tetragonal Ni3P(110)/cubic SrTiO3(110) contact / ML-r²SCAN+rVV10 with HSE06 band edges (remark: this method failed a lab check) / n-SBH: 0.26 eV
WC-type MoP(10-10)/rhombohedral BaSnF6(11-20) contact / ML-r²SCAN+rVV10 with HSE06 band edges (remark: this method failed a lab check) / n-SBH: 1.93 eV
P4/mmm NbIr(110) on I4/mmm CaO2(001) / ML-r²SCAN+rVV10 with HSE06 band edges (remark: this method failed a lab check) / n-SBH: 3.12 eV
hexagonal YB2(10-10)/cubic BaF2(111) contact / ML-r²SCAN+rVV10 with HSE06 band edges (remark: this method failed a lab check) / n-SBH: 2.25 eV